Ba<sub>3</sub>Sr<sub>4</sub>O<sub>7</sub> in Immm, lanthanum substitutional on strontium, under the most favorable growth conditions for the defect; ML-r2SCAN with HSE06 band edges (remark: further charges may be stable); formation energy (E<sub>F</sub> = E<sub>g</sub>/2) -1.58 eV
ordered Mg<sub>0.8</sub>Zn<sub>0.2</sub>O in I4/m, vanadium substitutional on magnesium; an ML model of the study of a defect (r2SCAN, against HSE06's band edges) (remark: further charges may be stable); defect formation energy at mid-gap under the most favorable growth conditions 0.33 eV
Mg<sub>3</sub>Te<sub>2</sub>Se in Cc, hydrogen at an interstitial site, under the most favorable growth conditions for the defect; ML-r2SCAN+rVV10 with HSE06 band edges (remark: further charges may be stable); formation energy (E<sub>F</sub> = E<sub>g</sub>/2) 1.87 eV
yttrium chromite (YCrO<sub>3</sub>) in C2/c, yttrium-on-chromium antisite defect, under the most favorable growth conditions for the defect; ML-r2SCAN with HSE06 band edges (remark: further charges may be stable); formation energy (E<sub>F</sub> = E<sub>g</sub>/2) 2.22 eV
AlHfTaO<sub>6</sub> in P4<sub>2</sub>nm, native oxygen interstitial, under the most favorable growth conditions for the defect; ML-r2SCAN with HSE06 band edges (remark: further charges may be stable); formation energy (E<sub>F</sub> = E<sub>g</sub>/2) 2.97 eV
osmium ditelluride (OsTe<sub>2</sub>) in Pnnm, hydrogen at an interstitial site; an ML model of the study of a defect (r2SCAN, against HSE06's band edges) (remark: further charges may be stable); defect formation energy at mid-gap under the most favorable growth conditions 1.49 eV
ordered In<sub>0.75</sub>Ga<sub>0.25</sub>P in P-43m, gallium-on-indium antisite defect, under the most favorable growth conditions for the defect; ML-r2SCAN+rVV10 with HSE06 band edges (remark: further charges may be stable); formation energy (E<sub>F</sub> = E<sub>g</sub>/2) -0.01 eV
Rb<sub>2</sub>As<sub>3</sub> in Fmmm, native arsenic interstitial, under the most favorable growth conditions for the defect; ML-r2SCAN+rVV10 with HSE06 band edges (remark: further charges may be stable); formation energy (E<sub>F</sub> = E<sub>g</sub>/2) 0.93 eV
gadolinium tungstate (Gd<sub>2</sub>W<sub>3</sub>O<sub>12</sub>) in P2<sub>1</sub>3, vacant gadolinium site, under the most favorable growth conditions for the defect; ML-r2SCAN with HSE06 band edges (remark: further charges may be stable); formation energy (E<sub>F</sub> = E<sub>g</sub>/2) 3.88 eV
AgAlTe2 in I-42d, Be on Al's site, in the growth that favours it most; ML-r2SCAN+rVV10 with HSE06 band edges (remark: further charges may be stable); formation energy (E<sub>F</sub> = E<sub>g</sub>/2) -0.16 eV
barium tellurite (BaTeO<sub>3</sub>) in P2<sub>1</sub>/m, native barium interstitial, under the most favorable growth conditions for the defect; ML-r2SCAN with HSE06 band edges (remark: further charges may be stable); formation energy (E<sub>F</sub> = E<sub>g</sub>/2) 3.22 eV
La<sub>3</sub>Cu<sub>9</sub>SiIrS<sub>10</sub> in P-1, arsenic substitutional on sulfur; an ML model of the study of a defect (r2SCAN, against HSE06's band edges) (remark: further charges may be stable); defect formation energy at mid-gap under the most favorable growth conditions 0.84 eV
Ba<sub>5</sub>SrO<sub>6</sub> in C2/m, lanthanum substitutional on strontium, under the most favorable growth conditions for the defect; ML-r2SCAN with HSE06 band edges (remark: further charges may be stable); formation energy (E<sub>F</sub> = E<sub>g</sub>/2) -1.96 eV
Y2Ti2GeO9 in C2/m, O vacancy, in the growth that favours it most; ML-r2SCAN with HSE06 band edges (remark: further charges may be stable); formation energy (E<sub>F</sub> = E<sub>g</sub>/2) -0.46 eV
AgScP<sub>2</sub>S<sub>6</sub> in P-31c, nitrogen substitutional on sulfur, under the most favorable growth conditions for the defect; ML-r2SCAN+rVV10 with HSE06 band edges (remark: further charges may be stable); formation energy (E<sub>F</sub> = E<sub>g</sub>/2) 1.41 eV
BaSi(PO<sub>4</sub>)<sub>2</sub> in C2/m, arsenic substitutional on silicon, under the most favorable growth conditions for the defect; ML-r2SCAN with HSE06 band edges (remark: further charges may be stable); formation energy (E<sub>F</sub> = E<sub>g</sub>/2) 1.18 eV
KHfF5 in P-3, V on Hf's site, in the growth that favours it most; ML-r2SCAN with HSE06 band edges (remark: further charges may be stable); formation energy (E<sub>F</sub> = E<sub>g</sub>/2) 0.71 eV
yttrium fluoride (YF<sub>3</sub>) in P6<sub>3</sub>/m, oxygen substitutional on fluorine, under the most favorable growth conditions for the defect; ML-r2SCAN with HSE06 band edges (remark: further charges may be stable); formation energy (E<sub>F</sub> = E<sub>g</sub>/2) 0.75 eV
Al<sub>2</sub>GeTe in I-42d, silicon substitutional on aluminum; an ML model of the study of a defect (r2SCAN, against HSE06's band edges) (remark: further charges may be stable); defect formation energy at mid-gap under the most favorable growth conditions 1.26 eV
SrTaF<sub>7</sub> in P2<sub>1</sub>/m, cobalt substitutional on tantalum, under the most favorable growth conditions for the defect; ML-r2SCAN with HSE06 band edges (remark: further charges may be stable); formation energy (E<sub>F</sub> = E<sub>g</sub>/2) 0.68 eV
K<sub>2</sub>PaTe<sub>3</sub> in C2/m, potassium-on-protactinium antisite defect, under the most favorable growth conditions for the defect; ML-r2SCAN+rVV10 with HSE06 band edges (remark: further charges may be stable); formation energy (E<sub>F</sub> = E<sub>g</sub>/2) 1.23 eV
MgCu<sub>2</sub>O<sub>2</sub> in I4<sub>1</sub>/amd, magnesium-on-copper antisite defect, under the most favorable growth conditions for the defect; ML-r2SCAN with HSE06 band edges (remark: further charges may be stable); formation energy (E<sub>F</sub> = E<sub>g</sub>/2) 2.52 eV
Sb<sub>10</sub>Mo<sub>3</sub>O<sub>24</sub> in C2, native antimony interstitial, under the most favorable growth conditions for the defect; ML-r2SCAN with HSE06 band edges (remark: further charges may be stable); formation energy (E<sub>F</sub> = E<sub>g</sub>/2) 1.91 eV
scandium oxide (Sc<sub>2</sub>O<sub>3</sub>) in Ia-3, magnesium substitutional on scandium, under the most favorable growth conditions for the defect; ML-r2SCAN with HSE06 band edges (remark: further charges may be stable); formation energy (E<sub>F</sub> = E<sub>g</sub>/2) -0.08 eV